- Ag₂Ta₄O₁₁ (Cc, no. 9): ML-r2SCAN meta-GGA energy of the next conduction band above the lowest one 0.06 eV
- KTh2(PO4)3 (C2/c): ML-r2SCAN meta-GGA energy of the next conduction band above the lowest one 0.01 eV
- KAlTaO3F3 (I212121): ML-r2SCAN meta-GGA energy of the next conduction band above the lowest one 0.08 eV
- Te2MoAs49Ir21 (P41): ML-r2SCAN meta-GGA energy of the next conduction band above the lowest one 0.17 eV
- Rb₃Tl₂I₅ (C2/m, no. 12): ML-r²SCAN+rVV10 energy of the next conduction band above the lowest one 0.44 eV
- ordered YSe₁.₅S₄.₅ (P6₃/m, no. 176): ML-r2SCAN meta-GGA energy of the next conduction band above the lowest one 0.06 eV
- Pr2SiSe4Te (P21/c): ML-r2SCAN meta-GGA energy of the next conduction band above the lowest one 0.07 eV
- Pb₁₁H₁₂Cl₂N₂Te₂ (Fdd2, no. 43): ML-r²SCAN+rVV10 energy of the next conduction band above the lowest one 0.21 eV
- RbAgSe₄ (P2₁2₁2₁, no. 19): ML-r²SCAN+rVV10 energy of the next conduction band above the lowest one 0.02 eV
- C₁₄H₈F₁₆I₂N₂ (P-1, no. 2): ML-r²SCAN+rVV10 energy of the next conduction band above the lowest one 0.12 eV
- Tl₂Sc₂ZrSe₆ (C2/m, no. 12): ML-r²SCAN+rVV10 energy of the next conduction band above the lowest one 0.09 eV
- DyCuS₂ (R-3m, no. 166): ML-r²SCAN+rVV10 energy of the next conduction band above the lowest one 2.12 eV